These calculated values have been blurred a little, so none is exact

We ran approximate HSE06 hybrid DFT on a pair made of an interstitial H atom and an interstitial F atom in m-HfO2 (remark: F_i–H_i can rearrange into a lower defect; F_i can rearrange into a lower defect) and found that its E_b for F_{i}′ + H_{i}^{•} ⇌ (F_{i}-H_{i})^{×} (positive if bound) is 0.63 eV.